Estimates for ideal, clean interfaces

ML-predicted r²SCAN+rVV10 gives Bi2Al4O9(100) on top of ZnSe(110) a work of separation W_sep of 0.87 J m-2.

ML-predicted r²SCAN+rVV10 predicts that TiSe2(0001) on top of Zr2Se(010) has a work of separation W_sep of 1.95 J m-2.

ML-predicted r²SCAN+rVV10 predicts that P6/mmm ThNi2(0001) on C2/m Ni3Sn4(001) has a work of separation W_sep of 3.4 J m-2.

ML-predicted r²SCAN+rVV10 predicts that Nb3Au(100) on top of ScGe(111) has a work of separation W_sep of 3.07 J m-2.

ML-predicted r²SCAN+rVV10 predicts that CrSb(0001) on top of tetragonal MoO2(100) has a work of separation W_sep of 1.9 J m-2.

ML-predicted r²SCAN+rVV10 gives YB12(111) on top of LaCd(111) a work of separation W_sep of 3.63 J m-2.

ML-predicted r²SCAN+rVV10 gives Ag(111) on top of Pt2Ge(10-11) a work of separation W_sep of 2.37 J m-2.

ML-predicted r²SCAN+rVV10 gives a film of Be(0001) on TaSi2(11−21) (C40 type) (remark: this method has passed no lab check, and failed one on pairs that react) a work of separation W_sep of 2.71 J m-2.